Estimated by a model fitted to DFT

- β-Ga2O3 (space group C2/m), Mg_Ga substitution next to interstitial chlorine: ML-estimated HSE06 energy released by the reaction Mg_Ga(-1) + Cl_i(0) → Mg_Ga–Cl_i(-1) 0.44 eV
- α-Al2O3, Cu_Al-V_O pair: ML-estimated HSE06 energy lowering upon pairing, Cu_Al(-1) + v_O(+1) → Cu_Al–v_O(0) 2.85 eV
- zinc-blende GaAs (space group F-43m), substitutional Hf on the Ga site next to Ge on the Ga sublattice: ML-predicted HSE06 pair binding energy for a Fermi level at mid-gap -0.27 eV
- 4H-SiC (space group P63mc), F at an interstitial site as a nearest neighbour of Cr substituting for C: estimated HSE06 binding energy with pair and constituents neutral 2.95 eV
- Hf0.5Zr0.5O2 in hafnia's polar orthorhombic form, with Hf and Zr in alternate (001) planes, Mn substituting for Zr next to W on the Hf site: ML-estimated HSE06 defect-pair binding energy for Mn_Zr(-3) + W_Hf(-1) → Mn_Zr–W_Hf(-4) -0.07 eV
- wurtzite BeO (space group P63mc), B_Be-Cl_O pair: ML-estimated HSE06 binding energy (Fermi level at mid-gap) -0.37 eV
- alpha-quartz GeO2, V_Ge defect as a nearest neighbour of one Cu atom in place of a host Ge atom: ML-HSE06 binding energy for all-neutral constituents 2.37 eV
- monoclinic ZrO2, Ba on Zr's site next to In on Zr's site: surrogate HSE06 charge-conserving binding energy for Ba_Zr(+1) + In_Zr(-1) → Ba_Zr–In_Zr(0) 0.96 eV
- monoclinic HfO2, Nb in place of one Hf atom paired with W on the Hf site: ML-predicted HSE06 binding energy (positive if they attract) (between neutral defects) 0.05 eV
- silicon, Li at an interstitial site immediately neighbouring a single Na interstitial: ML-predicted HSE06 binding energy in the neutral charge state 0 eV
- HfSiO4 (space group I41/amd), first-neighbour pair formed by one Na atom in place of a host Hf atom and an interstitial N atom: surrogate HSE06 energy lowering upon pairing, Na_Hf(-3) + N_i(-2) → Na_Hf–N_i(-5) -1.92 eV
- germanium, first-neighbour pair formed by a single Si atom replacing Ge and an extra Na atom between lattice sites: surrogate HSE06 Fermi-level-dependent binding energy at the conduction band's bottom -0.01 eV
- bulk hexagonal BN, complex of Si at a site normally held by N and an extra Mn atom between lattice sites at nearest-neighbour separation: ML-predicted HSE06 binding energy at E_F = the conduction band's bottom 0.92 eV
- bixbyite In2O3 (space group Ia-3), S-on-O substitution and Ti substituting for In on neighbouring sites: surrogate HSE06 binding energy (positive if they attract) (between neutral defects) 0.05 eV
- cuprite (Cu2O), F_i interstitial next to an O_i interstitial: surrogate HSE06 stabilization energy of the pair in F_i(0) + O_i(0) → F_i–O_i(0) 0.61 eV
- cassiterite (SnO2), Mg_Sn substitutional defect directly beside the Mo-on-Sn substitution: ML-estimated HSE06 binding energy (positive if they attract) (Mg_Sn(0) + Mo_Sn(+2) → Mg_Sn–Mo_Sn(+2)) 0.62 eV
- wurtzite ZnO, nearest-neighbor pair of a Zn_i interstitial and a Fe_i interstitial: ML-HSE06 binding energy at E_F = mid-gap -0.74 eV
- wurtzite AlN (space group P63mc), P_N substitution next to Zn substituting for Al: ML-HSE06 neutral-state association energy 1.25 eV
- diamond, P on the C sublattice directly beside Fe at an interstitial site: ML-predicted HSE06 binding energy (positive if they attract) (Fermi level at the conduction band's bottom) 2.44 eV
- hexagonal GaN, Cl_N-Mn_i pair: surrogate HSE06 binding energy (positive if they attract) (Cl_N(+2) + Mn_i(+2) → Cl_N–Mn_i(+4)) -2.07 eV
- rock-salt MgO, nearest-neighbour pair of the V_O defect and a single Hf atom replacing Mg: ML-estimated HSE06 binding energy of the neutral pair 0.94 eV
- alpha-CaF2, first-neighbour pair formed by substitutional W on the Ca site and the N-on-F substitution: estimated HSE06 association energy for N_F(+1) + W_Ca(+2) → N_F–W_Ca(+3) -0.16 eV
- hexagonal La2O3, Ca_La-F_O pair: ML-estimated HSE06 binding energy (attraction positive) for Ca_La(-1) + F_O(-1) → Ca_La–F_O(-2) 0.1 eV
- In0.5Ga0.5As, with In and Ga in alternate (001) planes (the real alloy is mostly random), Mg on the In sublattice and Te at a site normally held by As side by side: ML-HSE06 equilibrium binding energy at the conduction band's bottom 0.43 eV